# Estimates from a network trained on simulations

When Cs₂InF₄ in P2₁/c is calculated with ML-r²SCAN, the average electron effective mass is 1.21 m0.
When K3LiWO5 in P-1 is calculated with ML-r²SCAN, the average electron effective mass is 5.7 m0.
We ran ML-r2SCAN+U+rVV10 on FeAl2Cl8 in C2/c and found that its average electron effective mass is 42 m0.
When Y₃NbO₇ in Cmcm is calculated with ML-r²SCAN, the average electron effective mass is 1.94 m0.
We ran ML-r2SCAN+rVV10 on K₆Nb₄Cu₆P₂Se₂₃ in C2/c and found that its average electron effective mass is 2.8 m0.
When Ca₅La₂O₈ in Immm is calculated with ML-r²SCAN, the average electron effective mass is 0.72 m0.
We ran ML-r²SCAN on Ba2MnWO8 in I-4 and found that its average electron effective mass is 7.0 m0.
We ran ML-r²SCAN on K₃PaPb₂O₆ in P3̄m1 and found that its average electron effective mass is 1.57 m0.
We ran ML-r²SCAN on Ca₂GdNbO₆ in Fm3̄m and found that its average electron effective mass is 0.89 m0.
We ran ML-r2SCAN+rVV10 on C₂H₅IN₆CdS in P2₁/c and found that its average electron effective mass is 2.67 m0.
When SrSc₂Hf₄S₁₂ in P3̄1m is calculated with ML-r2SCAN+rVV10, the average electron effective mass is 0.92 m0.
We ran ML-r2SCAN+U+rVV10 on InCrSnCl6 in P312 and found that its average electron effective mass is 4.2 m0.
We ran ML-r²SCAN on Sr2Lu3Fe3NiWO15 in R3 and found that its average electron effective mass is 8.8 m0.
We ran ML-r2SCAN+U on MgVZn₃InAs₂O₁₀ in I4mm and found that its average electron effective mass is 0.75 m0.
We ran ML-r²SCAN on NaNb₂PS₁₀ in Pc and found that its average electron effective mass is 5.0 m0.
When Cs2K3NaBr6 in C2/m is calculated with ML-r2SCAN+rVV10, the average electron effective mass is 0.38 m0.
We ran ML-r²SCAN on FrCsInH₅ in P4/mmm and found that its average electron effective mass is 0.42 m0.
When Au₂Pt₂S₇ in P1̄ is calculated with ML-r²SCAN, the average electron effective mass is 0.60 m0.
When Cs2CdSe2 in Ibam is calculated with ML-r2SCAN+rVV10, the average electron effective mass is 0.274 m0.
We ran ML-r2SCAN+rVV10 on RbLiTe in P4/nmm and found that its average electron effective mass is 0.275 m0.
We ran ML-r²SCAN on Ca2Si3O8 in R-3m and found that its average electron effective mass is 0.51 m0.
We ran ML-r²SCAN on MgTeF₆ in R3̄ and found that its average electron effective mass is 1.55 m0.
When K2NP2 in P-42m is calculated with ML-r2SCAN+rVV10, the average electron effective mass is 1.57 m0.
When Ca14Mg7PoSe7S16 in P3m1 is calculated with ML-r²SCAN, the average electron effective mass is 0.58 m0.